Values estimated by a neural network for materials that may not exist

* BaLa4O7 (space group C2/c, #15): ML-r²SCAN+rVV10 estimated band-gap energy 3.65 eV
* a-Si0.67B0.21Ta0.12O1.96: ML-r2SCAN meta-GGA (remark: a learned potential made the glass) static dielectric constant 4.61
* Cu with Tc in solid solution (550 K): ML-r2SCAN meta-GGA grain boundary segregation free energy -0.30 eV
* Cs2AuBi (space group P21/m, #11), bismuth–gold anti-site defect pair, charge: 0: ML-r2SCAN meta-GGA site-exchange energy for two neighboring atoms 0.62 eV